formula; functional; remark; work of separation [J/m²]
CuBS₂(101) (I4̄2d) on top of InP(110) (F4̄3m); ML-r²SCAN+rVV10; this method failed a lab check; 0.90
Pr₂O₂S(0001) (P3̄m1) on top of Ba₄Sb₂O(001) (I4/mmm); ML-r²SCAN+rVV10; this method failed a lab check; 0.57
Mo₂C(010) (Pbcn) on top of Cd(0001) (P6₃/mmc); ML-r²SCAN+rVV10; this method failed a lab check; 2.40
PrCd(100) (Pm3̄m) on top of PdGa(100) (P2₁3); ML-r²SCAN+rVV10; this method failed a lab check; 2.62
I4mm BaSrTi2O6(100) [perovskite (110)] on Fm-3m Cu(100), fit 2; ML-r²SCAN+rVV10; this method failed a lab check; 1.26
CsF(100) (Fm3̄m) on top of InSe(0001) (R3m); ML-r²SCAN+rVV10; this method failed a lab check; 0.20
TiSi₂(010) (Cmcm) on top of KCl(100) (Fm3̄m); ML-r²SCAN+rVV10; this method failed a lab check; 0.44
Co(0001) (P6₃/mmc) on top of GeSb₂Te₄(0001) (R3̄m); ML-r²SCAN+rVV10; this method failed a lab check; 1.31
F-43m GaP(110) on Pmmn Cu3Sn(100); ML-r²SCAN+rVV10; this method failed a lab check; 1.30
Fm-3m Al(111) on P63mc CdO(0001)A; ML-r²SCAN+rVV10; this method failed a lab check; 2.32
Re(101̄0) (P6₃/mmc) on top of Ge₂Sb₂Te₅(0001) (P3̄m1); ML-r²SCAN+rVV10; this method failed a lab check; 2.09
GeSe(001) (Pnma) on top of Ba₂TiO₄(101̄) (P2₁/c); ML-r²SCAN+rVV10; this method failed a lab check; 0.72
SrBi₂O₄(100) (C2/m) on top of NbSe₂(0001) (P6₃/mmc); ML-r²SCAN+rVV10; this method failed a lab check; 0.31
BeSe(110) (F4̄3m) on top of Ga(001) (Cmce); ML-r²SCAN+rVV10; this method failed a lab check; 0.52
TaTe₂(201̄) (C2/m) on top of CaO₂(001) (I4/mmm); ML-r²SCAN+rVV10; this method failed a lab check; 0.34
Ta₂C(101̄0) (P3̄m1) on top of Ag₂ZnSiS₄(010) (Pc), fit 2; ML-r²SCAN+rVV10; this method failed a lab check; 2.66
CuAl₂(110) (I4/mcm) on top of Y₂C(0001) (R3̄m); ML-r²SCAN+rVV10; this method failed a lab check; 2.55
CoSn(0001) (P6/mmm) on top of Os(0001) (P6₃/mmc); ML-r²SCAN+rVV10; this method failed a lab check; 4.89
Fm-3m Co(111) on P-4m2 InGaP2(112) [zincblende (110)]; ML-r²SCAN+rVV10; this method failed a lab check; 2.40
P63/mmc Ta3AlC2(0001) on Cmcm InVO4(112); ML-r²SCAN+rVV10; this method failed a lab check; 3.20
Sn(100) (I4₁/amd) on top of PbBrF(001) (P4/nmm); ML-r²SCAN+rVV10; this method failed a lab check; 0.30
TiS₂(0001) (P3̄m1) on top of Sb₂Se₃(100) (Pnma); ML-r²SCAN+rVV10; this method failed a lab check; 0.23
KCl(100) (Fm3̄m) on top of SrTe(100) (Fm3̄m); ML-r²SCAN+rVV10; this method failed a lab check; 0.35
Im-3m V(110) on C2/m CuAl(10-1); ML-r²SCAN+rVV10; this method failed a lab check; 3.86